# Surrogate-model predictions for materials that may not exist

With ML-r2SCAN on a learned potential's paths, we obtain for Cr migration by the interstitial mechanism in Cr3Al in Pm-3n (path: the easiest) a diffusion barrier of 0.5 eV.

Calculations on GaAs0.125Sb0.875/Zn0.375Mg0.625Se0.375Te0.625 on GaSb(001) with ML-HSE06 with spin–orbit coupling (remark: this method failed a lab check) yield a hole barrier from GaAs0.125Sb0.875 into Zn0.375Mg0.625Se0.375Te0.625 of 1.3 eV.

With ML-r2SCAN, we obtain for a-ZrO2 with a crystalline NbYC2 metal gate (remark: a learned potential made the glass; this method failed a lab check) an effective work function of 3.8 eV.

With ML-r2SCAN with HSE06 band edges, we obtain for La2Sn5 on AlGaAs2(110) (remark: this method failed a lab check) an electron injection barrier of 1.0 eV.